Surrogate-model predictions for materials that may not exist (not simulated directly).

* La15ZrAlZn17Ru9 [R3m]: ML-r²SCAN plasma frequency 2.00 eV
* Ta$_2$SnCa$_3$O$_9$ [P$\bar{3}$m1]: ML-HSE estimated bandgap energy 2.48 eV
* Zn7Al22O40 [P1]: ML-HSE estimated bandgap energy 5.64 eV
* La/GaN(000$\bar{1}$) interface: ML-r2SCAN with HSE06 band edges (remark: this method failed a lab check) barrier height Φ$_{Bn}$ 0.69 eV
* CoCaP$_2$O$_7$ [P$\bar{1}$], (011) surface plane, from the bulk band edges: ML-r²SCAN ionization potential (IP) 7.04 eV
* CoGeS [P2$_1$3]: ML-r2SCAN+rVV10 ΔE$_f$ -0.25 eV atom⁻¹
* BaB2Se6 [Cmce], Sb on Se's site: ML-r2SCAN with HSE06 band edges (remark: further charges may be stable) charge-state transition level (-/0) referenced to the VBM 1.35 eV
* RbGaC9Se2 [Fmmm], (011) surface: ML-r2SCAN+rVV10 surface energy σ 0.79 J/m^2
* Hg$_2$CuBS$_4$ [I$\bar{4}$], temperature: 300: ML-r²SCAN isotopically pure average lattice thermal conductivity at 300 K (r2SCAN, BTE) 0.76 W/m-K
* SrCu on ZrO$_2$: ML-r²SCAN (remark: a learned potential made the glass) unrelaxed work of adhesion 2.60 J/m^2
* Pd(001)–SiC(110) (zinc blende structure) interface: ML-r2SCAN+rVV10 with HSE06 band edges barrier height Φ$_{Bn}$ 0.94 eV
* Ta$_7$InO$_{19}$ [P$\bar{6}$c2], Si$_\text{i}$: an ML model of the study of a defect (r2SCAN, against HSE06's band edges) (remark: further charges may be stable) defect formation energy at mid-gap under the most favorable growth conditions -2.54 eV
* C$_8$H$_{11}$Cl$_2$NIrSe [P$\bar{1}$]: ML-r2SCAN+rVV10 average electron effective mass 7.3 m0
* HfGeS$_3$ [C2/m]: ML-r²SCAN modulus of rigidity 14.2 GPa
* InSi$_2$ [I4$_1$/amd], (001) surface plane: ML-r²SCAN work function Φ 4.38 eV
* crystalline Mo$_3$Ir on ZrO$_2$, with 4.5 O/nm² at the interface: ML-r²SCAN (remark: a learned potential made the glass) unrelaxed work of adhesion 3.18 J/m^2
* TbP$_2$C [P2$_1$/c]: ML-r²SCAN (remark: 4f levels left out) estimated bandgap energy 0.09 eV
* GaAl3N4 [Pm], Zn on Ga's site: an ML model of the study of a defect (r2SCAN, against HSE06's band edges, with one trapped carrier's self-interaction removed) (remark: further charges may be stable) defect formation energy at mid-gap under the most favorable growth conditions 1.21 eV
* ZnGaIO6 [P321], (11-20) surface, from the bulk band edges: ML-HSE ionization potential (IP) 9.42 eV
* NaTl2Cd(PO4)3 [C2/c]: ML-r2SCAN+rVV10 modulus of rigidity 35.3 GPa
* Cu$_2$Rb$_3$O$_4$ [C2/m], (100) surface plane: ML-r²SCAN work function Φ 2.11 eV
* HgNaOI [Pmma]: ML-r2SCAN+rVV10 hole effective mass m$_h$* 1.42 m0
* Fe3AlTe2 [P63/mmc], (10-10) surface: ML-r²SCAN work function Φ 4.51 eV
* LuB$_2$/Si(001) interface: ML-r²SCAN specific interfacial energy 1.41 J/m^2
* trigonal Nd$_2$O$_2$S(0001) covered by hexagonal SrAg$_5$(0001): ML-r2SCAN+rVV10 (remark: this method failed a lab check) ideal work of separation 0.75 J/m^2
* Sn$_3$Sr$_2$S$_8$ [C2/m]: ML-r²SCAN B$_0$ 53 GPa
* Nb$_3$MnS$_6$ [P6$_3$22], (10$\bar{1}$0) surface plane: ML-r²SCAN work function Φ 4.41 eV
* Sn$_3$Ru$_4$Ti [I4/mmm]: ML-GGA-PBEsol modulus of rigidity 92 GPa
* InAsTe [Pnma]: ML-rev-vdW-DF2 estimated bandgap energy 0.20 eV
* cubic PbSe(111) covered by cubic LaRh$_2$(111): ML-r2SCAN+rVV10 with HSE06 band edges (remark: this method failed a lab check) barrier height Φ$_{Bn}$ -0.37 eV
* amorphous B$_{33}$Co$_{35}$Fe$_{23}$Ta$_9$: ML-r²SCAN (remark: a learned potential made the glass) formation energy per atom (E$_{form}$) -0.07 eV atom⁻¹
* HfGa$_3$/CdTe(110) interface: ML-r²SCAN specific interfacial energy 0.96 J/m^2